Estimated by a model fitted to DFT

| Formula | Method | Remark | Result |
|---|---|---|---|
| cubic LaPt2(100)/CsCl-type HoHg(100) interface | ML-r2SCAN+rVV10 | - | work of separation (WoS) 3.2 J m⁻² |
| Im-3m Nb(110) on Pnnm Pd2B(101) | ML-r2SCAN+rVV10 | - | work of separation (WoS) 4.2 J m⁻² |
| P6/mmm TiB2(0001) on Pmc21 AlGaN2(010) [wurtzite (10-10)] | ML-r2SCAN+rVV10 | this method failed a lab check: work of separation | work of separation (WoS) 4.3 J m⁻² |
| orthorhombic IrGe(101)/hexagonal CaAgAs(10-10) interface | ML-r2SCAN+rVV10 | this method failed a lab check: work of separation | work of separation (WoS) 2.1 J m⁻² |
| Ir(001) coating on NbC(001) | ML-r2SCAN+rVV10 | this method has passed no lab check, and failed one on pairs that react | interfacial cleavage energy 3.9 J m⁻² |
| orthorhombic NbB(001)/tetragonal Sn(101) interface | ML-r2SCAN+rVV10 | - | work of separation (WoS) 2.6 J m⁻² |
| P63/mmc MnAs(10-10) on I4/mcm TiSb2(112) | ML-r2SCAN+rVV10 | - | work of separation (WoS) 1.6 J m⁻² |
| tetragonal Nb5Ge3(110)/monoclinic Ta6S(001) interface | ML-r2SCAN+rVV10 | - | work of separation (WoS) 4.9 J m⁻² |
| cubic CaSe(100)/rhombohedral KNdS2(10-11) interface | ML-r2SCAN+rVV10 | - | work of separation (WoS) 0.4 J m⁻² |
| tetragonal BaZrN2(001)/rhombohedral Ba2NF(10-14) interface | ML-r2SCAN+rVV10 | - | work of separation (WoS) 1 J m⁻² |
| cubic NbO(100)/orthorhombic In4Se3(010) interface | ML-r2SCAN+rVV10 | this method failed a lab check: work of separation | work of separation (WoS) 1.1 J m⁻² |
| P-1 HfZrO4(001) [baddeleyite (001)] on Fm-3m NaI(100) | ML-r2SCAN+rVV10 | - | work of separation (WoS) 0.4 J m⁻² |